Estimates, from a fitted model

Columns: ML-estimated volume modulus [gigapascals]; ML-estimated volume per atom [Å³ per atom]; ML-estimated indentation hardness [gigapascals]
MgV₀.₀₅W₀.₉₅O₄, 160, 10.9, 8.4
C₄CsEuFe₄, 66, 16.2, 6.8
V0.8Cr0.2, 170, 13.3, 3.51
Mn₀.₇₉₂Zn₀.₀₈₈Ni₂.₀₁Sb, 130, 13.9, 2.95
GdO, 150, 14.8, 7.3
BGa₂Mo₃, 210, 13.7, 8.2
B₃IKNdO₁₀, 58, 13.2, 4.50
CoF₄, 18, 12.5, 2.40
GdMn₀.₅Al₁.₅, 78, 20, 4.99
CeHf₃, 77, 25, 2.04
Al₉O₁₄Rb, 160, 10.9, 15.2
Fe₃In, 110, 14.0, 3.15
Sr₀.₉Ba₀.₁PrCo₂O₆, 150, 11.2, 9.3
SnP₀.₂Ta₀.₈HO₄, 50, 13.0, 4.17
Ta₀.₁₇W₀.₈₃B, 350, 10.3, 29.7
Mg₃MoSe₆, 36, 24, 2.48
Na₀.₉₂K₀.₀₈H, 21, 15.2, 0.84
GaSeSi, 38, 23, 3.17
Na₂O₅SiZn₂, 80, 12.7, 4.66
Bi3Ca, 44, 30, 0.74
NaMg3GaNi6H22, 55, 8.0, 3.12
Nb₀.₂Ta₀.₈C₀.₉₉, 340, 11.0, 17.4
PbS₄Sr₂, 42, 26, 1.70
Nb0.09Mo0.91B2, 290, 8.7, 19.6